Estimates for ideal, clean interfaces

At the ML-predicted r2SCAN+rVV10 level, a brownmillerite-type Ca₂Al₂O₅(010)/rock-salt KI(100) stack shows a work of separation of 0.55 J/m^2. At the ML-predicted r2SCAN+rVV10 level, a half-Heusler LiAlSi(100)/tetragonal Cu₂CdSiTe₄(001) stack shows a work of separation of 1.56 J/m^2.